# A fitted model's guesses

* FeZrTaO6 (iron zirconium tantalum oxide) (space group P42nm, tetragonal), calculated at 300 K: ML-r²SCAN+U lattice contribution to thermal conductivity in the isotopically pure limit 5.8 W/(m·K)
* Sr2As7Cl (space group P21/m, monoclinic), calculated at 300 K: ML-r²SCAN+rVV10 lattice contribution to thermal conductivity in the isotopically pure limit 0.75 W/(m·K)
* V(SeO3)2 (space group P21/c, monoclinic), calculated at 300 K: ML-r²SCAN+U lattice contribution to thermal conductivity in the isotopically pure limit 4.0 W/(m·K)
* SrLa2O4 (space group Pmmn): ML-DFT (r2SCAN) direction-averaged phonon thermal conductivity of the isotopically pure crystal at 300 K from the Boltzmann transport equation with r2SCAN 2.88 W/(m·K)
* FeBiSe2F2 (space group C2/c), at 300 K: ML-r²SCAN+U lattice contribution to thermal conductivity in the isotopically pure limit 1.83 W/(m·K)
* Mg2SiBi2Se7 (space group Pm, monoclinic), calculated at 300 K: ML-r²SCAN+rVV10 lattice contribution to thermal conductivity in the isotopically pure limit 1.09 W/(m·K)
* MgCd11Zn4S16 (space group I-42m), temperature: 300: ML-DFT (r2SCAN) direction-averaged phonon thermal conductivity of the isotopically pure crystal at 300 K from the Boltzmann transport equation with r2SCAN 7.1 W/(m·K)
* MgIn3GaTe12Se2 (space group P-1, triclinic): ML-DFT (r2SCAN) direction-averaged phonon thermal conductivity of the isotopically pure crystal at 300 K from the Boltzmann transport equation with r2SCAN 0.80 W/(m·K)